Estimates for ideal, clean interfaces

According to ML-estimated r2SCAN+rVV10, a cubic HoHg(100)/orthorhombic LaRh(001) stack has a work of separation W_sep of 2.4 J/m².

According to ML-estimated r2SCAN+rVV10, a rhombohedral RbTmS2(10-11)/orthorhombic AlGaN2(010) [wurtzite (10-10)] stack has a work of separation W_sep of 0.8 J/m².